ML estimates (not calculations):

When P0.45Nb0.35Bi0.2O2.3 glass is calculated with ML-r²SCAN (remark: a learned potential made the glass), the dielectric constant κ (static) is 15.

We ran ML-r²SCAN on hafnium zirconium titanium oxynitride glass (Hf0.38Zr0.32Ti0.3O1.263N0.491) (remark: a learned potential made the glass) and found that its dielectric constant κ (static) is 27.

When amorphous Al83Si17 oxynitride with 41% N is calculated with ML-r²SCAN (remark: a learned potential made the glass), the dielectric constant κ (static) is 9.

We ran ML-r²SCAN on Al0.35Zr0.33In0.32O1.67 glass (remark: a learned potential made the glass) and found that its dielectric constant κ (static) is 16.

When Al0.79Si0.09Y0.06La0.06Ox glass is calculated with ML-r²SCAN (remark: a learned potential made the glass), the dielectric constant κ (static) is 10.

We ran ML-r²SCAN on amorphous Ta67Ba20Bi13 oxide (remark: a learned potential made the glass) and found that its dielectric constant κ (static) is 18.

We ran ML-r²SCAN on Pb0.62Sn0.38O1.38 glass (remark: a learned potential made the glass) and found that its dielectric constant κ (static) is 18.

We ran ML-r²SCAN on As0.45Se0.28Ge0.27 glass (remark: a learned potential made the glass) and found that its dielectric constant κ (static) is 15.

When Sn0.67Nb0.18Hf0.15O2.09 glass is calculated with ML-r²SCAN (remark: a learned potential made the glass), the dielectric constant κ (static) is 16.

We ran ML-r²SCAN on Si0.67Mg0.33O1.67 glass (remark: a learned potential made the glass) and found that its dielectric constant κ (static) is 5.7.

We ran ML-r²SCAN on Se0.4As0.3S0.22Te0.08 glass (remark: a learned potential made the glass) and found that its dielectric constant κ (static) is 11.

We ran ML-r²SCAN on Zn0.44Si0.39Sn0.17O1.56 glass (remark: a learned potential made the glass) and found that its dielectric constant κ (static) is 9.

We ran ML-r²SCAN on (Y₂O₃)₀.₅₁₅(SiO₂)₀.₂₇₃(HfO₂)₀.₂₁₂ glass (remark: a learned potential made the glass) and found that its dielectric constant κ (static) is 16.

We ran ML-r²SCAN on indium tungsten oxide glass (W/(In+W) = 0.42) (remark: a learned potential made the glass) and found that its dielectric constant κ (static) is 14.

When Ta0.45W0.36Ti0.19O2.58 glass is calculated with ML-r²SCAN (remark: a learned potential made the glass), the dielectric constant κ (static) is 16.

We ran ML-r²SCAN on amorphous Hf56Zr30Ba14 oxide (remark: a learned potential made the glass) and found that its dielectric constant κ (static) is 19.

We ran ML-r²SCAN on amorphous Bi78Fe12Sb10 oxide (remark: a learned potential made the glass) and found that its dielectric constant κ (static) is 24.

We ran ML-r²SCAN on amorphous Sn37In32Pt31 oxide (remark: a learned potential made the glass) and found that its dielectric constant κ (static) is 15.

We ran ML-r²SCAN on amorphous Pb59Si37Zn4 oxide (remark: a learned potential made the glass) and found that its dielectric constant κ (static) is 15.

We ran ML-r²SCAN on Si0.7P0.19Al0.11O2.04 glass (remark: a learned potential made the glass) and found that its dielectric constant κ (static) is 4.1.

We ran ML-r²SCAN on Si0.82W0.18Ox glass (remark: a learned potential made the glass) and found that its dielectric constant κ (static) is 4.6.

We ran ML-r²SCAN on Te0.63Ta0.32Ti0.05O2.16 glass (remark: a learned potential made the glass) and found that its dielectric constant κ (static) is 23.

We ran ML-r²SCAN on Se0.75Sb0.19Zr0.06 glass (remark: a learned potential made the glass) and found that its dielectric constant κ (static) is 19.

We ran ML-r²SCAN on Ta0.65Ba0.23Ti0.12O2.1 glass (remark: a learned potential made the glass) and found that its dielectric constant κ (static) is 18.

When silicon-nitrogen glass (55 at.% Si and 45 at.% N, mass density 2.854 g cm⁻³) is calculated with ML-r²SCAN (remark: a learned potential made the glass), the dielectric constant κ (static) is 11.

We ran ML-r²SCAN on amorphous Mg44Si25Zn18P13 oxide (remark: a learned potential made the glass) and found that its dielectric constant κ (static) is 8.

We ran ML-r²SCAN on tin indium gallium oxide glass (In/(Sn+In+Ga) = 0.3, Ga/(Sn+In+Ga) = 0.15) (remark: a learned potential made the glass) and found that its dielectric constant κ (static) is 15.

We ran ML-r²SCAN on Te0.47Sn0.27Zr0.26 glass (remark: a learned potential made the glass) and found that its dielectric constant κ (static) is 27.

We ran ML-r²SCAN on amorphous Mg88Pb12 oxide (remark: a learned potential made the glass) and found that its dielectric constant κ (static) is 12.

We ran ML-r²SCAN on amorphous Sn53In47 oxide (remark: a learned potential made the glass) and found that its dielectric constant κ (static) is 15.

When silicon aluminum oxynitride glass (Si0.55Al0.45O0.963N0.542) is calculated with ML-r²SCAN (remark: a learned potential made the glass), the dielectric constant κ (static) is 8.

We ran ML-r²SCAN on amorphous Sr70Hf16Zr11Si3 oxide (remark: a learned potential made the glass) and found that its dielectric constant κ (static) is 15.